ML estimates for possibly hypothetical materials (not calculations):

We ran ML-r²SCAN+SOC on Rb3PaS4 (Cmmm, No. 65) and found that its magnitude of the conduction-band spin splitting is 0.0 meV.
We ran ML-r²SCAN+SOC on SrFe2I6 (C2/m, No. 12) and found that its magnitude of the conduction-band spin splitting is 0.0 meV.
We ran ML-r²SCAN+SOC on ordered SrSe0.8Te0.2 (I4/mmm, No. 139) and found that its magnitude of the conduction-band spin splitting is 0.0 meV.
We ran ML-r²SCAN+SOC on NiB36N36 (P3m1, No. 156) and found that its magnitude of the conduction-band spin splitting is 0.0 meV.
We ran ML-r²SCAN+SOC on KPdAsS4 (I4/mcm, No. 140) and found that its magnitude of the conduction-band spin splitting is 0.0 meV.
We ran ML-r²SCAN+SOC on ZrSe5 (C2/m, No. 12) and found that its magnitude of the conduction-band spin splitting is 0.0 meV.
When Sr2Ca2As2S (C2/m, No. 12) is calculated with ML-r²SCAN+SOC, the magnitude of the conduction-band spin splitting is 0.0 meV.
When Sr3Ga2N4 (C2/m, No. 12) is calculated with ML-r²SCAN+SOC, the magnitude of the conduction-band spin splitting is 0.0 meV.
When K2BaCr2O8 (R-3m, No. 166) is calculated with ML-r²SCAN+SOC, the magnitude of the conduction-band spin splitting is 0.0 meV.
We ran ML-r²SCAN+SOC on Na2Ca3Tl3AgCl18 (Pnnm, No. 58) and found that its magnitude of the conduction-band spin splitting is 0.0 meV.
When Cd15Ag2Ir2Se12S7 (P3m1, No. 156) is calculated with ML-r²SCAN+SOC, the magnitude of the conduction-band spin splitting is 0.0 meV.
We ran ML-r²SCAN+SOC on RbLiGaF5 (C2/c) and found that its magnitude of the conduction-band spin splitting is 0.0 meV.
We ran ML-r²SCAN+SOC on MgV2Si21O48 (C2) and found that its magnitude of the conduction-band spin splitting is 0.0 meV.
When RbNaCdO2 (P-6m2, No. 187) is calculated with ML-r²SCAN+SOC, the magnitude of the conduction-band spin splitting is 0.0 meV.
When C7H15KO7Se (P21, No. 4) is calculated with ML-r²SCAN+SOC, the magnitude of the conduction-band spin splitting is 0.0 meV.
We ran ML-r²SCAN+SOC on Ge32H30N4O10 (P-1, No. 2) and found that its magnitude of the conduction-band spin splitting is 0.0 meV.
We ran ML-r²SCAN+SOC on Rb5NbS4F2 (Amm2) and found that its magnitude of the conduction-band spin splitting is 0.0 meV.
We ran ML-r²SCAN+SOC on S8H12BClN4Se2Zn (P-1, No. 2) and found that its magnitude of the conduction-band spin splitting is 0.0 meV.
We ran ML-r²SCAN+SOC on C27H20Br2O3 (P1) and found that its magnitude of the conduction-band spin splitting is 0.0 meV.
We ran ML-r²SCAN+SOC on Na2Tl2GeSe5 (Pmmn, No. 59) and found that its magnitude of the conduction-band spin splitting is 0.0 meV.
We ran ML-r²SCAN+SOC on Sr2CuNi2O5 (P21, No. 4) and found that its magnitude of the conduction-band spin splitting is 0.2 meV.
We ran ML-r²SCAN+SOC on I17H22N2S2 (P1) and found that its magnitude of the conduction-band spin splitting is 4.9 meV.
When K3RhCl6 (P21/c, No. 14) is calculated with ML-r²SCAN+SOC, the magnitude of the conduction-band spin splitting is 0.0 meV.
We ran ML-r²SCAN+SOC on Zn4InBiI2O6 (R-3, No. 148) and found that its magnitude of the conduction-band spin splitting is 0.0 meV.